Machine-learning estimates, not calculations

compound; method; remark; work of separation [J/m^2]
B13C2(01-15)/Ba3MgNb2O9(01-11) stack; estimated r2SCAN+rVV10; this method failed a lab check: work of separation; 2.8
KSnAs(10-10)/PbS(100) stack; estimated r2SCAN+rVV10; -; 0.5
V2AlC(0001)/Sc5Si3(0001) stack; estimated r2SCAN+rVV10; -; 3.9
TiSe2(0001)/RbYS2(0001) stack; estimated r2SCAN+rVV10; this method failed a lab check: work of separation; 0.3